| Formula | Symmetry | System | Method | Remark | E(+/0) - E<sub>VBM</sub> [eV] |
|---|---|---|---|---|---|
| NiO2 | P-3m1 | Fe on Ni's site | ML-r2SCAN+rVV10 with HSE06 band edges | further charges may be stable | 1.27 |